Estimates, from a fitted model

Columns: ML-estimated elastic constant C11 [GPa]; ML-estimated characteristic Debye temperature [K]; ML-estimated thermal conductivity k [W/(m K)]; ML-estimated enthalpy of formation [eV/atom]
Si2NiO5: 212 668 6.4 -2.65
MnCs3F5: 48.9 197 0.89 -2.98
Mn0.632Al0.8Co5.688W0.88: 296 449 16.1 -0.13
SnF3.85H0.15: 97 284 2.97 -2.47
RbAs4F13: 24.2 201 0.88 -2.32
Y0.2Pt0.8: 271 259 21.6 -0.70
Ti4MgDy4SeS14: 124 328 0.89 -1.81
NiCl1.8H0.2: 73 231 2.76 -0.97
Rh3Co: 354 451 92 0.01
CuIn2S4: 100 252 1.97 -0.64
IrCuCr: 322 387 29.5 -0.03
Pb3Ta2MgO9: 165 327 1.46 -2.37
LiTb (Pm-3m): 39.4 193 22.5 0.03
Si3Pt: 198 345 16.6 -0.19
Zr2Ho2S7: 133 314 1.07 -2.05
Al1.01Pt2.99: 346 290 22.2 -0.71
ZnLa2Ba2Te2O12: 188 365 1.59 -2.57
Mn2.58Nb0.42: 174 425 10.3 -0.10
Ga5Ho3S12: 102 304 1.99 -1.46
SnCd2: 67 176 37.8 -0.01
NiSb2Si4Tm2: 164 328 15.5 -0.59
Nd0.45Ho0.55: 64 167 9.5 -0.07
SnNiNb: 241 322 6.7 -0.29
TiSn (P213): 169 321 4.81 -0.42
NaGaBr4: 20.3 135 0.70 -1.33
Sb0.25P0.75: 135 269 6.6 -0.03
Sc0.9Er0.1C0.94 (#225): 289 649 7.7 -0.70
Y4Ba5Rb3F25: 85 281 1.60 -4.12
InZn (Pm-3m): 68 158 94 -0.04
ZrSbRu: 232 277 9.3 -0.72
PbNb4O11: 224 375 1.68 -2.65
Pt12Ti: 357 248 31.4 -0.21